Estimated by a model fitted to DFT

{"formula": "monoclinic HfO2", "case": "Lu replacing a Hf atom paired with Mo replacing a Hf atom", "xc": "surrogate HSE06", "remark": "shallow levels aren't counted", "+1/0 thermodynamic level (from VBM) [eV]": 2.82}
{"formula": "diamond", "case": "nearest-neighbour configuration of an extra N atom between lattice sites and an interstitial Cr atom", "xc": "ML-estimated HSE06", "remark": "shallow levels aren't counted", "transition level for +1/0 relative to the VBM [eV]": 3.31}
{"formula": "monoclinic ZrO2", "sg": "P21/c", "case": "As_Zr-In_Zr complex", "xc": "estimated HSE06", "remark": "shallow levels aren't counted", "ε(+1/0) − E_V [eV]": 0.52}
{"formula": "wurtzite ZnO", "sg": "P63mc", "case": "niobium in place of one zinc atom beside substitutional iron on the zinc sublattice", "xc": "ML-estimated HSE06", "remark": "shallow levels aren't counted", "(+3/+2) level measured from the valence band maximum [eV]": 1.38}